crystal, method, remark, valence-band edge of the first layer above that of the second layer [eV]
"InxGa1−xAs (x = 0.25)/Al0.125Ga0.875As0.125P0.875 interface, strained to GaAs (001)", ML-HSE06+SOC, this method failed a lab check, 0.41
"InxGa1−xAs (x = 0.4375)/ZnxMg1−xSe (x = 0.5625) interface, strained to InP (001)", ML-HSE06+SOC, this method failed a lab check, 1.22
In0.25Al0.125Ga0.625As/In0.0625Al0.9375As0.1875P0.8125 on GaAs(001), ML-HSE06+SOC, this method failed a lab check, 0.83
Si0.75Ge0.25/Si0.6875Ge0.3125 on Si0.8125Ge0.1875(110), ML-HSE06+SOC, this method failed a lab check, -0.06
"ZnxCd1−xSe (x = 0.4375)/In0.75Ga0.25As0.625P0.375 interface, strained to InP (001)", ML-HSE06+SOC, this method failed a lab check, -0.68
"In0.1875Al0.8125As0.5625P0.4375/AlAs1−xPx (x = 0.4375) interface, strained to GaAs (001)", ML-HSE06+SOC, this method failed a lab check, 0.08
"In0.3125Al0.6875As0.375Sb0.625/Al0.4375Ga0.5625As0.125Sb0.875 interface, strained to Al0.125Ga0.875Sb (001)", ML-HSE06+SOC, this method failed a lab check, -0.24
"In0.6875Al0.125Ga0.1875As/MgS0.0625Se0.5625Te0.375 interface, strained to InP (001)", ML-HSE06+SOC, this method failed a lab check, 0.89
"InxGa1−xAs (x = 0.5625)/In0.875Ga0.125As0.625P0.375 interface, strained to AlP (001)", ML-HSE06+SOC, this method failed a lab check, 0.12
"ZnxMg1−xSe (x = 0.75)/Si1−xGex (x = 0.125) interface, strained to Si (001)", ML-HSE06+SOC, this method failed a lab check, -0.82
"InxGa1−xP (x = 0.125)/In0.4375Ga0.5625As0.8125P0.1875 interface, strained to GaAs0.5P0.5 (110)", ML-HSE06+SOC, this method failed a lab check, -0.70
"AlAs1−xPx (x = 0.6875)/InxAl1−xAs (x = 0.25) interface, strained to Pt0.75Ge0.25 (001)", ML-HSE06+SOC, this method failed a lab check, -0.28
"AlAs/In0.3125Al0.6875P0.875Sb0.125 interface, strained to GaAs (110)", ML-HSE06+SOC, this method failed a lab check, -0.14
"In0.8125Al0.1875P0.4375Sb0.5625/InP interface, strained to InP (001)", ML-HSE06+SOC, this method failed a lab check, 0.94
InP/In0.5625Al0.25Ga0.1875As on InAs(001), ML-HSE06+SOC, this method failed a lab check, -0.25
InSb/GaSb on GaAs(110), ML-HSE06+SOC, this method failed a lab check, 0.37
"In0.875Al0.125P0.625Sb0.375/In0.3125Ga0.6875As0.4375Sb0.5625 interface, strained to InAs (001)", ML-HSE06+SOC, this method failed a lab check, -0.28
"GaAs1−xSbx (x = 0.5625)/AlxGa1−xAs (x = 0.75) interface, strained to Ge (110)", ML-HSE06+SOC, this method failed a lab check, 1.21
"In0.5Al0.125Ga0.375As/InxGa1−xP (x = 0.6875) interface, strained to GaP (001)", ML-HSE06+SOC, this method failed a lab check, 0.53
Hg0.0625Zn0.9375S0.4375Se0.5625/InP on InP(001), ML-HSE06+SOC, this method failed a lab check, -0.28
"In0.125Al0.25Ga0.625As0.25P0.25Sb0.5/In0.8125Al0.1875As0.875Sb0.125 interface, strained to GaSb (001)", ML-HSE06+SOC, this method failed a lab check, 0.27
In0.8125Ga0.1875As0.8125P0.1875/In0.875Al0.125As on InP(001), ML-HSE06+SOC, this method failed a lab check, -0.05
"InxGa1−xAs (x = 0.4375)/In0.0625Al0.3125Ga0.625P interface, strained to AlAs (001)", ML-HSE06+SOC, this method failed a lab check, 0.62
"Hg0.375Zn0.5Cd0.125Te/HgxCd1−xTe (x = 0.5) interface, strained to CdTe (001)", ML-HSE06+SOC, this method failed a lab check, 0.03